Surrogate-model predictions

ML-DFT-HSE06 gives F on O's site next to K on Hf's site in monoclinic HfO2 (P21/c) a binding energy for (F_O-K_Hf)⁺ from F_O⁺ + K_Hf⁰ (positive if bound) of 0.81 eV. ML-DFT-HSE06 gives the Hf_Al–Sn_Al pair in theta-Al2O3 a binding energy for (Hf_Al-Sn_Al)⁻ from Hf_Al⁰ + Sn_Al⁻ (positive if bound) of 0.9 eV.